These calculated values have been blurred a little, so none is exact

We ran approximate HSE06 hybrid DFT on F(i)-Sb(Ge) in Ge (germanium) and found that its binding energy Eb for Sb(Ge)⁺ + F(i)⁻ -> (Sb(Ge)–F(i))⁰ (positive = bound) is 0 eV.